Estimates, from a fitted model

# ML-estimated thermal conductivity [W/(m K)]; ML-estimated Debye temperature [K]; ML-estimated formation enthalpy [eV/atom]
Mg2C [Fm-3m] = 20 802 -0.06
Sn3Sr4O10 = 2.8 498 -2.65
AlTe2F4 = 2.0 238 -2.41
YFe1.92Ti0.08Si2 [I4/mmm] = 11 447 -0.63
SbSI0.3Br0.7 = 0.8 157 -0.43
KTlI2 = 0.46 108 -1.13
Y14SeO24 = 5.5 502 -3.70
SnRbBr3 = 0.43 135 -1.33